orthorhombic H26C19N4O4 (#58) by ML-HSE06 -> estimated electronic band gap 3.71 eV
Sr2BeSi2O7 (P-421m) by ML-G0W0 with spin-orbit coupling -> estimated electronic band gap 8.16 eV
Hg7In32MoS24 (P1) by ML-HSE06 -> estimated electronic band gap 0.24 eV
NaEuPO4 (Pnma) by ML-HSE06 -> estimated electronic band gap 2.96 eV
rhombohedral YGe2Si6O (#166) by ML-HSE06 -> estimated electronic band gap 1.01 eV
monoclinic N18H8Ga6 (#8) by ML-HSE06 -> estimated electronic band gap 4.06 eV
orthorhombic CsZnNpS3 (#63) by ML-HSE06 -> estimated electronic band gap 1.85 eV
monoclinic Na2Ag2HfTe4 (#12) by ML-HSE06 -> estimated electronic band gap 0.36 eV
Cu2Al2SeS3 (C2) by an ML model of an optimally tuned hybrid with spin-orbit coupling -> estimated electronic band gap 3.25 eV
tetragonal BiCeNSe2 (#129) by ML-HSE06 -> estimated electronic band gap 0.65 eV
orthorhombic Cs2KGaAs2 (#72) by ML-HSE06 -> estimated electronic band gap 1.45 eV
triclinic Ga6As4O15 (#2) by ML-HSE06 -> estimated electronic band gap 4.89 eV
trigonal Hf3Sb10Te24S5 (#156) by ML-HSE06 -> estimated electronic band gap 0.31 eV
SrEuCu2S2F2 (P4mm) by ML-HSE06 -> estimated electronic band gap 2.21 eV
GdLuCu2O2S2 (P4mm) by ML-HSE06 -> estimated electronic band gap 2.64 eV
TiFeRuAl (F-43m) by ML-HSE06 -> estimated electronic band gap 0.00 eV
orthorhombic K4Hf2(O2)F10 (#25) by ML-HSE06 -> estimated electronic band gap 5.85 eV
trigonal SrCa2GeS4 (#156) by ML-HSE06 -> estimated electronic band gap 1.90 eV
TbSc2Bi9S18 (P2) by ML-HSE06 (remark: 4f levels left out) -> estimated electronic band gap 1.98 eV
tetragonal SrMgSn2Te4 (#99) by ML-HSE06 -> estimated electronic band gap 0.48 eV
trigonal CaZrTeSe6 (#149) by ML-HSE06 -> estimated electronic band gap 0.95 eV
Li5Cd2Ge2BTe8Se2 (I-42m) by an ML model of an optimally tuned hybrid with spin-orbit coupling -> estimated electronic band gap 1.93 eV
monoclinic ordered Cs0.375Na0.125Li0.5I0.5Cl0.5 (#14) by ML-HSE06 -> estimated electronic band gap 5.34 eV
monoclinic MgRh2Si4O12 (#5) by ML-HSE06 -> estimated electronic band gap 3.52 eV
BiGeSbO6 (P312) by ML-HSE06 -> estimated electronic band gap 3.76 eV
TlSbF4 (Pmmn) by ML-HSE06 -> estimated electronic band gap 5.08 eV
rhombohedral Mg3Zn3As (#166) by ML-HSE06 -> estimated electronic band gap 0.00 eV
BaNiZrS3 (Cmcm) by ML-HSE06 -> estimated electronic band gap 0.19 eV
orthorhombic MgNb3BP3 (#44) by ML-HSE06 -> estimated electronic band gap 0.00 eV
monoclinic Y3PO6 (#6) by ML-HSE06 -> estimated electronic band gap 3.48 eV
BiYSiO5 (P21/c) by ML-HSE06 -> estimated electronic band gap 5.04 eV
monoclinic Li3Co3Pd6O16 (#4) by ML-HSE06 -> estimated electronic band gap 1.70 eV